Machine-learning estimates for possibly hypothetical materials (not calculations)

With ML-r²SCAN+rVV10 and r²SCAN, we obtain for Ag2 As1 P1 Sr2 (space group No. 187) a largest energy harvesting figure of merit e<sub>31</sub>,f²/ε of 0.17 GPa.
With ML-r2SCAN, we obtain for Au2 Co2 La5 (space group No. 2) a maximum spin moment within an atomic sphere of 0.95 μ_B.
With ML-r2SCAN, we obtain for Mn24 Pd3 Sb4 Ti1 Zn10 (space group No. 139) a Fermi-surface rms average of v<sub>F</sub> of 2.22 ×10⁵ m/s.
Calculations on Al3 Na2 Ru6 Si2 Zr1 (space group No. 229) with ML-r2SCAN yield a Fermi-level spin polarization magnitude of 5.7 %.
Calculations on Ga1 Sn3 Sr4 (space group No. 123) with ML-r2SCAN yield an atomization energy per atom of 3.12 eV atom⁻¹.
With ML-r2SCAN, we obtain for Hf2 Te15 V3 (space group No. 55) a maximum spin moment within an atomic sphere of 1.74 μ_B.
Calculations on As2 Be1 Sn1 (space group No. 115) with ML-r²SCAN+rVV10 yield a V/N of 22.1 Å3/atom.
With ML-r²SCAN+rVV10, we obtain for the interface between bismuth (0001) and Si-ended lanthanum oxyorthosilicate (010) (remark: this method failed a lab check) a contact angle (CA) of 85 °.
With ML-HSE06 + spin-orbit coupling, we obtain for InGaP (In content 18.75%)/InGaP (In content 31.25%) on GaAs(001) an estimated bandgap of In<sub>0.3125</sub>Ga<sub>0.6875</sub>P of 1.95 eV.
Calculations on Al3 Ga1 Nb4 O24 Zr4 (space group No. 4) with ML-HSE06 yield a normal-incidence reflectivity from ε<sub>∞</sub> of 0.127.
Calculations on Ga2 Tb1 (space group No. 227) with ML-r2SCAN yield an optical absorption per unit volume of a small spherical particle in water between 400 and 700 nm of 11.4 μm²/μm³.
Calculations on Ca2Pt4ZnSn3 (space group P-4m2) with ML-r2SCAN yield a formation energy E<sub>f</sub> calculated with spin–orbit coupling (SOC) of -0.74 eV atom⁻¹.